Predictions of a model fitted to DFT for known or invented materials (not simulated directly)

According to ML-RPBE, the (110) Al8ReSi6SnW3 surface (Pmn2_1, #31) has an adsorption energy of H by RPBE of -0.5 eV. According to ML-DD-RSH-CAM, V_Se in ordered BeTe0.5Se0.5 (I-42d, #122) (remark: further charges may be stable) has a transition level above valence band (+1/0) of 1.8 eV. According to ML-r²SCAN, quasi-harmonic to first order, Ra4BaO5 (R-3m) has a mean linear thermal expansion at 300 K by r2SCAN of 16 10⁻⁶/K. At the ML-r²SCAN+rVV10 level, amorphous Sn59Zn22Ge19 oxide (remark: a learned potential made the glass) shows a density of 6.0 g/cm³. According to ML-hybrid DFT (HSE06), Ca12Cd8Si5Te10 (P2_1/c, #14) has an estimated band gap of 1.0 eV. According to ML-DFT (r2SCAN), the (10-10) surface of YZrScCo8Au (P63mc) has a surface energy of 2.0 J/m2. According to ML-HSE06+SOC, In0.5625Al0.1875Ga0.25P/Si0.96875Sn0.03125 on Si0.5Ge0.5(001) (remark: this method failed a lab check) has a hole barrier from the first layer into the second of -0.2 eV. According to ML-r²SCAN with HSE06 band edges, Hg_Se in bytízite (Cu3SbSe3) (remark: further charges may be stable) has a transition level above valence band (0/-1) of 0.7 eV. At the ML-r²SCAN+rVV10 level, non-crystalline boron-selenium (10 at.% B and 90 at.% Se) (remark: a learned potential made the glass) shows a formation energy of 0.0 eV/atom. At the ML-r²SCAN+rVV10 level, Pb(001) deposited on anti-CdI2-type Ta2C(0001) (remark: this method failed a lab check) shows a work of separation of 2.5 J/m². According to ML-r²SCAN+rVV10 with HSE06 band edges, a hexagonal NbN(10-10) contact to monoclinic XeF3(10-1) (remark: this method failed a lab check) has an electron barrier of 1.2 eV. At the ML-r²SCAN+rVV10 level, Al(001) deposited on CrB-type VB(111) (remark: this method failed a lab check) shows a work of separation of 3.4 J/m².